Estimates, from a fitted model

# ML-estimated highest phonon frequency [cm⁻¹]; ML-estimated enthalpy of formation [eV/atom]
Pmmn BaAg0.08Cu1.92Te3 | 183, -0.75
Y3FeO6 | 670, -3.4
Mo2Co2S2O13 | 1273, -1.6
Sr2Fe0.74Ni0.25Te0.9O5.4N0.6 | 914, -2.1
Nb0.8Ti0.2C | 659, -0.80
RbBBr4 | 635, -1.2
NdTe0.3S0.7 | 272, -2.1
NbSi0.5B1.5 | 739, -0.72